{"formula": "SiGe(100) with a Rh3Se8 overlayer", "xc": "ML-r2SCAN with HSE06 band edges", "remark": "this method failed a lab check", "Ec − EF at the interface [eV]": 0.5}